## CdGe3O24P6Sr2 (space group Cm, no. 8)
ML-r²SCAN results
effective mass of electrons: 0.5 m_e

## B6Ca3MgO16Sc2 (space group P21, no. 4)
ML-r²SCAN results
effective mass of electrons: 12 m_e

## CsHf4NO7 (space group P42/m, no. 84)
ML-r²SCAN results
effective mass of electrons: 1.7 m_e

## ordered MgSe0.75S0.25 (space group P-43m, no. 215)
ML-r²SCAN results
effective mass of electrons: 0.24 m_e